ML-HSE06 with spin-orbit coupling where it matters, over all directions predicts that In2SeS4 (C2/m) (carriers: both) has an electron effective mass of 0.28 m_0.